Estimated by a model fitted to DFT

We ran surrogate r2SCAN+rVV10 on Pm-3m ScRh3(110) on Ibam SiS2(010) (remark: this method failed a lab check: work of separation) and found that its work of separation is 1.8 J m⁻².